Estimates, from a fitted model

Columns: ML-estimated lattice constant a [Å]; ML-estimated maximum zone-centre phonon frequency [cm⁻¹]
rhombohedral Sc6SeO12 (R-3): 9.30 795
cubic Sr10Al2IF25 (Fd-3m): 8.51 530
rhombohedral Rb0.5Tl0.5AsF6 (R-3): 8.90 709
rhombohedral Li2CdSe2O (R-3m): 4.819 553
trigonal MgGa2Si2 (P-3m1): 4.106 333
Tl3Ti2I9 (P63/mmc): 8.01 237
hexagonal Hf3C0.04N0.96 (P6_322): 5.668 550
rhombohedral GdCrF6 (R-3): 7.02 627